Estimates from a network trained on simulations for known or invented materials (not simulated directly):

triclinic Mg₂As₂O₇ (P1̄) by ML-r2SCAN -> A^U 0.78
rhombohedral TeGdSb₂ (R3̄m) by ML-r²SCAN+rVV10 -> A^U 2.20
tetragonal NRh₂Sb₂ (P4/nmm) by ML-r2SCAN -> A^U 0.50
Ba8MnIn2Ag2 (Cmmm) by ML-r2SCAN -> A^U 0.33
trigonal Ca₉Cu₄Si₉Pd₁₃ (P3m1) by ML-r2SCAN -> A^U 0.243
tetragonal ScRu₂Ga₂Rh (P4/mmm) by ML-r2SCAN -> A^U 0.197
orthorhombic Mg₈Ti₁₀GaGe (Cmcm) by ML-r2SCAN -> A^U 1.12
CuGe2SnTe4 (I-42m) by ML-r²SCAN+rVV10 -> A^U 1.99
orthorhombic ZrAl₃ (Pmmn) by ML-r2SCAN -> A^U 0.163
triclinic TaCr₈Ag₂Pd₃Se₁₉ (P1) by ML-r2SCAN -> A^U 0.39
monoclinic NiFeSi₂O₆ (C2/c) by ML-r²SCAN+U -> A^U 0.61
tetragonal SrPtZnP₂ (P4₂/mnm) by ML-r2SCAN -> A^U 0.59
cubic Hf₂Na (Fd3̄m) by ML-r2SCAN -> A^U 0.250
tetragonal PuAu₂Si₂ (I4/mmm) by ML-r2SCAN -> A^U 0.37
tetragonal CaMnAl₄InGe₂ (I4/mmm) by ML-r2SCAN -> A^U 0.248
Y4Ir2Ni (R-3m) by ML-r2SCAN -> A^U 0.61
tetragonal TaRuIrGa (I4̄m2) by ML-r2SCAN -> A^U 0.48
BaFe2Ge2 (C2/m) by ML-r2SCAN -> A^U 0.92
tetragonal MnFeGe₆ (P4/mmm) by ML-r2SCAN -> A^U 0.51
Ir5V (C2/m) by ML-r2SCAN -> A^U 0.264
orthorhombic Mn₆Co₅Au (Cmmm) by ML-r2SCAN -> A^U 0.71
rhombohedral Mg₂AgAu₄Pd (R3̄m) by ML-r2SCAN -> A^U 3.8
Sc4Al2Si2Ni3AgRh12 (P4/mmm) by ML-r2SCAN -> A^U 0.132
tetragonal BaCo₄VO(PO₄)₄ (P42₁2) by ML-r²SCAN+U -> A^U 0.244
orthorhombic Sc₂Fe₃Ge₄ (Fmmm) by ML-r2SCAN -> A^U 0.50
monoclinic Y₅S₇ (C2/m) by ML-r2SCAN -> A^U 0.51
orthorhombic Zr₇Hg₇Pd₂S₈ (Pnna) by ML-r²SCAN+rVV10 -> A^U 1.63
tetragonal SiVSn₄ (I4₁/amd) by ML-r2SCAN -> A^U 0.42
hexagonal TiOs₆Ge₆ (P6/mmm) by ML-r2SCAN -> A^U 0.33
CaRhPN (P4/nmm) by ML-r2SCAN -> A^U 0.260
hexagonal Ce₂IrAl (P6₃cm) by ML-r2SCAN -> A^U 0.213
tetragonal La₂MgNbSn (P4/mmm) by ML-r2SCAN -> A^U 0.95